Machine-learning estimates for possibly hypothetical materials (not simulated directly).

Calculations on the (110) surface plane of Sc6In2N (Fm-3m) with ML-r2SCAN yield a vacuum work function of 3.39 eV.

Calculations on the (112) surface plane of Hf2Ga (I4/mcm) with ML-PBEsol yield a vacuum work function of 3.75 eV.

Calculations on the (0001) surface plane of P10Se3 (R-3m) with ML-r2SCAN+D4 yield a vacuum work function of 4.76 eV.

Calculations on the (0001) surface plane of RhCu2Sn4 (R-3m) with ML-r2SCAN yield a vacuum work function of 4.32 eV.